These calculated values have been blurred a little, so none is exact

formula, symmetry, case, theory, remark, equilibrium binding energy at the valence band's top [eV]
alpha-quartz SiO2, P3221, 1NN complex of C at a site normally held by O with the N_O substitutional defect, approximate HSE06, C_O–N_O(+3) may not be converged; the host may rearrange around C_O–N_O(+3), 2.92